crystal & space group & functional & remark & absolute spin polarisation at the Fermi level [%] \\
\hline
Pr$_{6}$Nb$_{5}$CoBi$_{6}$ & P-3m1 & ML-r2SCAN+rVV10 & 4f moments left out & 2.1 \\
ThCr2Si2N & P4/mmm & ML-r2SCAN & - & 0.4 \\